Estimates, from a fitted model

As for chalcopyrite BeSnP₂, its ML-estimated coefficient of thermal conductivity is 0.210 W/(cm K). The ML-estimated formation enthalpy associated with O₁₁P₄ is -2.17 eV/atom.